Surrogate-model predictions

{"formula": "orthorhombic Na2PtO2(010)/P-AuBr(001) junction", "xc": "ML-predicted r2SCAN+rVV10", "work of separation [J/m²]": 0.5}
{"formula": "orthorhombic SiSe2(110)/tetragonal InGaP2(001) [zincblende (100)] junction", "xc": "ML-predicted r2SCAN+rVV10", "work of separation [J/m²]": 0.3}
{"formula": "P63/mmc Co(0001) on P63/mmc Ti3Al(0001)", "xc": "ML-predicted r2SCAN+rVV10", "work of separation [J/m²]": 4.8}
{"formula": "orthorhombic V6Si5(011)/hexagonal TaS2(0001) junction", "xc": "ML-predicted r2SCAN+rVV10", "work of separation [J/m²]": 1.7}